Surrogate-model predictions

We ran ML-predicted r2SCAN on Zn_i^+1 in hafnon, HfSiO4 and found that its migration enthalpy is 0.18 eV.